Values estimated by a neural network for materials that may not exist (not first-principles results).

According to ML-r2SCAN meta-GGA, a (100)-oriented surface of C1 Cr3 In1 (Pm3̄m) has an adsorption energy of F by r2SCAN of -1.5 eV. At the ML-RPBE level, a (101)-oriented surface of Al1 C4 Ta4 (I4/m) shows an adsorption energy of S by RPBE of -2.2 eV. At the ML-r2SCAN meta-GGA level, a (110)-oriented surface of Ir1 La5 Sn2 (Pbam) shows an adsorption energy of O by r2SCAN of -3.3 eV. At the ML-RPBE level, a (121̄)-oriented surface of Bi2 Ca1 O4 (P1̄) shows an adsorption energy of H by RPBE of 0.6 eV.